Learned estimates of DFT results for possibly hypothetical materials (not first-principles results).

formula	symmetry	functional	remark	result
Sr7In14Sn14Ge2Pt	C2	ML-r²SCAN	without LO-TO splitting	highest phonon wavenumber at q = 0 (without LO–TO splitting) 202 cm-1
Bi2S2Se	R-3m	ML-r²SCAN+rVV10	-	average linear thermal expansion coefficient at 300 K 14.3 10⁻⁶/K